Surrogate-model predictions for known or invented materials (not calculations):

ML-r2SCAN gives lithium strontium iridium oxide (LiSr₇Ir₁₆O₄₈) (P31m, #157) a phonon contribution to the Helmholtz free energy (T = 600 K) of -55 meV per atom.